{"formula": "BaGaSnH", "sg": "P3m1", "case": "K dopant on a Ba site", "xc": "ML-r²SCAN with HSE06 band edges", "remark": "further charges may be stable", "(−1/0) CTL above the VBM [eV]": 0.01}
{"formula": "Cs2Li6TeO6Cl2", "sg": "P2_1/c", "xc": "ML-r2SCAN", "hole mass [m_0]": 7.8}
{"formula": "Fddd TiSi2(111) on P21/c LaVO4(010), fit 3", "xc": "ML-r²SCAN+rVV10 with HSE06 band edges", "remark": "this method failed a lab check", "n-type Schottky barrier height [eV]": 0.74}
{"formula": "Ba3Bi2Se6", "sg": "C2/m", "case": "temperature: 300", "xc": "ML-r2SCAN", "average LTC at room temperature excluding isotope scattering, from r2SCAN Boltzmann transport calculations [W/mK]": 0.84}
{"formula": "Cu2CdGeSe3S", "sg": "Cm", "case": "Sb dopant on a Ge site, under the most favorable growth conditions for the defect", "xc": "ML-r²SCAN with HSE06 band edges", "remark": "further charges may be stable", "formation energy with the Fermi level at midgap [eV]": 1.04}
{"formula": "Y4Ti3S12", "sg": "P-1", "case": "(111) surface, from the bulk band edges", "xc": "ML-r2SCAN", "ionization potential [eV]": 6.02}
{"formula": "Gd2HfSiO4N2", "sg": "Cmc2_1", "case": "(010) surface plane", "xc": "ML-r2SCAN", "ionization potential [eV]": 5.26}
{"formula": "melt-quenched amorphous indium-antimony-selenium (25 at.% In, 15 at.% Sb and 60 at.% Se)", "xc": "ML-r²SCAN+rVV10", "remark": "a learned potential made the glass", "E [GPa]": 27.5}